Learned estimates of DFT results for real and hypothetical materials (not simulated directly).

With ML-r2SCAN with hybrid band edges, we obtain for a Ga0.9N0.1O1.6/Ge stack (remark: a learned potential made the glass; this method failed a lab check) a conduction-band edge of Ga0.9N0.1O1.6 above that of Ge of 0.5 eV.
Calculations on a Ti0.8La0.2O1.9/Ge stack with ML-r2SCAN with hybrid band edges (remark: a learned potential made the glass; this method failed a lab check) yield a conduction-band edge of Ti0.8La0.2O1.9 above that of Ge of 1.4 eV.
With ML-r2SCAN with hybrid band edges, we obtain for amorphous Ca0.8Ge0.2O1.2 on GaN (remark: a learned potential made the glass; this method failed a lab check) a conduction-band edge of Ca0.8Ge0.2O1.2 above that of GaN of 1.2 eV.
With ML-r2SCAN with hybrid band edges, we obtain for a Ga0.8La0.2O1.5/4H-SiC stack (remark: a learned potential made the glass; this method failed a lab check) a conduction-band edge of Ga0.8La0.2O1.5 above that of 4H-SiC of -0.5 eV.
With ML-r2SCAN with hybrid band edges, we obtain for a Ho0.7Ga0.3O1.5/3C-SiC stack (remark: a learned potential made the glass; this method failed a lab check; 4f levels left out) a conduction-band edge of Ho0.7Ga0.3O1.5 above that of 3C-SiC of 2.3 eV.
Calculations on a BeO/InSb stack with ML-r2SCAN with hybrid band edges (remark: a learned potential made the glass; this method failed a lab check) yield a conduction-band edge of BeO above that of InSb of 4.6 eV.
Calculations on a Tm2O3/In2AsP stack with ML-r2SCAN with hybrid band edges (remark: a learned potential made the glass; this method failed a lab check; 4f levels left out) yield a conduction-band edge of Tm2O3 above that of In2AsP of 2.7 eV.
Calculations on a B0.7Mg0.3O1.35/1L-MoS2 stack with ML-r2SCAN with hybrid band edges (remark: a learned potential made the glass; this method failed a lab check) yield a conduction-band edge of B0.7Mg0.3O1.35 above that of MoS2 of 3.3 eV.
Calculations on a Hf0.7Ti0.3O2/1L-WSe2 stack with ML-r2SCAN with hybrid band edges (remark: a learned potential made the glass; this method failed a lab check) yield a conduction-band edge of Hf0.7Ti0.3O2 above that of WSe2 of 0.7 eV.
With ML-r2SCAN with hybrid band edges, we obtain for a Hf0.9Ca0.1O1.9/GaN stack (remark: a learned potential made the glass; this method failed a lab check) a conduction-band edge of Hf0.9Ca0.1O1.9 above that of GaN of 1.9 eV.
With ML-r2SCAN with hybrid band edges, we obtain for a BO1.09N0.27/Si stack (remark: a learned potential made the glass; this method failed a lab check) a conduction-band edge of B1O1.09N0.27 above that of Si of 3.5 eV.
With ML-r2SCAN with hybrid band edges, we obtain for amorphous B0.7Ge0.3O1.65 on 3C-SiC (remark: a learned potential made the glass; this method failed a lab check) a conduction-band edge of B0.7Ge0.3O1.65 above that of 3C-SiC of 2.9 eV.
With ML-r2SCAN with hybrid band edges, we obtain for a Si0.8Zr0.2O2/SiGe stack (remark: a learned potential made the glass; this method failed a lab check) a conduction-band edge of Si0.8Zr0.2O2 above that of SiGe of 3.1 eV.
Calculations on a SnO2/1L-WSe2 stack with ML-r2SCAN with hybrid band edges (remark: a learned potential made the glass; this method failed a lab check) yield a conduction-band edge of SnO2 above that of WSe2 of -1.8 eV.
With ML-r2SCAN with hybrid band edges, we obtain for amorphous Si0.8Nd0.2O1.9 on GaN (remark: a learned potential made the glass; this method failed a lab check; 4f levels left out) a conduction-band edge of Si0.8Nd0.2O1.9 above that of GaN of 3.5 eV.
With ML-r2SCAN with hybrid band edges, we obtain for amorphous Ta0.8Nd0.2O2.3 on monolayer MoS2 (remark: a learned potential made the glass; this method failed a lab check; 4f levels left out) a conduction-band edge of Ta0.8Nd0.2O2.3 above that of MoS2 of 1.6 eV.
With ML-r2SCAN with hybrid band edges, we obtain for a Si0.8Er0.2O1.9/Si3Ge stack (remark: a learned potential made the glass; this method failed a lab check; 4f levels left out) a conduction-band edge of Si0.8Er0.2O1.9 above that of Si3Ge of 2.9 eV.
With ML-r2SCAN with hybrid band edges, we obtain for a Hf0.7Zr0.3O1.45N0.36/4H-SiC stack (remark: a learned potential made the glass; this method failed a lab check) a conduction-band edge of Hf0.7Zr0.3O1.45N0.36 above that of 4H-SiC of 0.2 eV.
Calculations on an Y0.7P0.3O1.8/Si stack with ML-r2SCAN with hybrid band edges (remark: a learned potential made the glass; this method failed a lab check) yield a conduction-band edge of Y0.7P0.3O1.8 above that of Si of 2.5 eV.
With ML-r2SCAN with hybrid band edges, we obtain for a P0.8In0.2O2.3/Ge stack (remark: a learned potential made the glass; this method failed a lab check) a conduction-band edge of P0.8In0.2O2.3 above that of Ge of 3.6 eV.
Calculations on amorphous Hf0.8Mg0.2O1.8 on Ge with ML-r2SCAN with hybrid band edges (remark: a learned potential made the glass; this method failed a lab check) yield a conduction-band edge of Hf0.8Mg0.2O1.8 above that of Ge of 2.8 eV.
Calculations on a B0.7Nb0.3Te1.8/GaN stack with ML-r2SCAN with hybrid band edges (remark: a learned potential made the glass; this method failed a lab check) yield a conduction-band edge of B0.7Nb0.3Te1.8 above that of GaN of 1.1 eV.
Calculations on amorphous Hf0.8Si0.2O1.71N0.19 on monolayer MoS2 with ML-r2SCAN with hybrid band edges (remark: a learned potential made the glass; this method failed a lab check) yield a conduction-band edge of Hf0.8Si0.2O1.71N0.19 above that of MoS2 of 2.2 eV.
With ML-r2SCAN with hybrid band edges, we obtain for a Be0.7Ti0.3O1.3/GaN stack (remark: a learned potential made the glass; this method failed a lab check) a conduction-band edge of Be0.7Ti0.3O1.3 above that of GaN of 1.3 eV.
With ML-r2SCAN with hybrid band edges, we obtain for amorphous Si0.9Ga0.1O1.67N0.19 on InGaSb2 (remark: a learned potential made the glass; this method failed a lab check) a conduction-band edge of Si0.9Ga0.1O1.67N0.19 above that of InGaSb2 of 4.1 eV.
With ML-r2SCAN with hybrid band edges, we obtain for amorphous Sc0.6Tb0.4O1.5 on InAlAs2 (remark: a learned potential made the glass; this method failed a lab check; 4f levels left out) a conduction-band edge of Sc0.6Tb0.4O1.5 above that of InAlAs2 of 1.8 eV.
With ML-r2SCAN with hybrid band edges, we obtain for a Ti0.6Sn0.4O2/GaN stack (remark: a learned potential made the glass; this method failed a lab check) a conduction-band edge of Ti0.6Sn0.4O2 above that of GaN of 0.4 eV.
Calculations on a BTmO3/1L-WS2 stack with ML-r2SCAN with hybrid band edges (remark: a learned potential made the glass; this method failed a lab check; 4f levels left out) yield a conduction-band edge of BTmO3 above that of WS2 of 2.8 eV.
Calculations on a N0.6Sn0.4O2.3/Ge7Sn stack with ML-r2SCAN with hybrid band edges (remark: a learned potential made the glass; this method failed a lab check) yield a conduction-band edge of N0.6Sn0.4O2.3 above that of Ge7Sn of 1.7 eV.
With ML-r2SCAN with hybrid band edges, we obtain for amorphous Ga0.8Zr0.2O1.6 on Si (remark: a learned potential made the glass; this method failed a lab check) a conduction-band edge of Ga0.8Zr0.2O1.6 above that of Si of 0.0 eV.
With ML-r2SCAN with hybrid band edges, we obtain for a Nb2O5/Si stack (remark: a learned potential made the glass; this method failed a lab check) a conduction-band edge of Nb2O5 above that of Si of 0.2 eV.
With ML-r2SCAN with hybrid band edges, we obtain for a Hf0.9La0.1O1.42N0.35/GaN stack (remark: a learned potential made the glass; this method failed a lab check) a conduction-band edge of Hf0.9La0.1O1.42N0.35 above that of GaN of 1.4 eV.